At the ML-r2SCAN meta-GGA level, the Zn₅PbP (001) surface (space group P4/mmm) shows a surface energy per unit area of 0.34 J m⁻².

According to ML-r2SCAN+rVV10, monolayer MoSSe (S side down) on Nb(100) has an unrelaxed interfacial cleavage energy of 3.50 J m⁻².

According to ML-r2SCAN meta-GGA, the point defect v_Cl⁰ in K₂CuRuCl₇ (space group P4bm) (Cl-rich) has a formation energy E_f of 1.77 eV.

At the ML-r2SCAN with HSE06 band edges level, Mg on La's site in LaY7O12 (space group C2/c) (in the growth that favours it most) (remark: further charges may be stable) shows a formation energy for EF in the middle of the band gap of 0.53 eV.

At the ML-r2SCAN and r2SCAN+rVV10 level, KTlSe₃ (space group Cmc2₁) shows an optical dielectric constant of 8.01.

According to ML-r2SCAN+rVV10, CuIn2AsTe2 (space group Cm) has a B0 of 53 GPa.

According to ML-r2SCAN meta-GGA, Mg2MoRh3 (space group P4/mmm) has a Drude plasma frequency of 5.51 eV.

According to ML-r2SCAN meta-GGA, crystalline Pd on an a-HfO₂ substrate (remark: a learned potential made the glass) has a work of separation with slabs frozen at the interface geometry of 1.11 J m⁻².